Estimated by a model fitted to DFT

{"formula": "orthorhombic palladium monogermanide (111)/orthorhombic thallium iodide (111)", "xc": "ML-estimated r²SCAN+rVV10", "remark": "this method failed a lab check: work of separation", "work of separation [J/m^2]": 0.89}